LaAu2Cu (space group R-3m, rhombohedral) by ML-r2SCAN meta-GGA => Drude plasma frequency 4.85 eV
bismuth(III) fluoride (space group I41/acd, tetragonal) by ML-r²SCAN+U (remark: without LO-TO splitting) => highest Γ-point phonon frequency 436 cm⁻¹
Ba2CuFeO3Se (space group P4/nmm), (001) surface, from the bulk band edges by ML-r2SCAN meta-GGA => ionization potential (IP) 2.50 eV
amorphous As40Sb9S51 by ML-HSE06 hybrid DFT (remark: a learned potential made the glass) => estimated electronic band gap ignoring tail states 2.38 eV
YAlO3/YAlO3 on KNbO3(001) by an ML model of a dielectric-dependent hybrid+SOC (remark: this method failed a lab check) => barrier height for electrons going from the first layer to the second layer 0.04 eV
SrMnCuGa2 (space group R3m) by ML-r2SCAN meta-GGA => enthalpy of formation -0.32 eV atom⁻¹
Ti3Nb23Si3 (space group R3m, rhombohedral) by ML-r2SCAN meta-GGA => estimated band gap Eg 0.00 eV
(203)-oriented Sc2VInN surface (space group P4/mmm, tetragonal) by ML-r2SCAN meta-GGA => surface energy per unit area 1.81 J/m²
amorphous Si0.36Ta0.27Mg0.26Al0.11O0.91N0.61 by ML-r2SCAN meta-GGA (remark: a learned potential made the glass) => ΔEf -2.15 eV atom⁻¹
Ba4Tm6O13 (space group Iba2, orthorhombic) by ML-r2SCAN meta-GGA => shear modulus μ 58 GPa
C9H15ClTe2 (space group P21) by ML-r²SCAN+rVV10 => hole effective mass 4.4 mₑ
junction between In0.1875Al0.125Ga0.6875N and In0.25Al0.5625Ga0.1875N on GaN(10−10) by ML-HSE06+SOC (remark: this method failed a lab check) => barrier height for electrons going from In0.1875Al0.125Ga0.6875N to In0.25Al0.5625Ga0.1875N 0.25 eV
junction between In0.0625Al0.5625Ga0.375N and AlxGa1−xN (x = 0.625) on Al0.1875Ga0.8125N(0001) by ML-HSE06+SOC (remark: this method failed a lab check) => barrier height for electrons going from In0.0625Al0.5625Ga0.375N to Al0.625Ga0.375N 0.31 eV
cobalt zirconium hexafluoride (space group R-3, rhombohedral) by ML-r²SCAN+U and HSE06 => εs 5.96
Cu-doped Rh at 550 K by ML-r2SCAN meta-GGA => segregation free energy at grain boundaries (ΔF_seg) -0.23 eV
junction between InxAl1−xP (x = 0.125) and In0.125Al0.125Ga0.75P on GaAs(001) by ML-HSE06+SOC (remark: this method failed a lab check) => barrier height for electrons going from In0.125Al0.875P to In0.125Al0.125Ga0.75P 0.30 eV